Machine-learning estimates, not calculations

Q: What does estimated r2SCAN+rVV10 give for molybdenum disilicide-structured WSi₂(110) covered by Al₃Sc(111) (remark: this method has passed no lab check, and failed one on pairs that react)?
A: The work of separation (WoS) is 2.96 J/m2.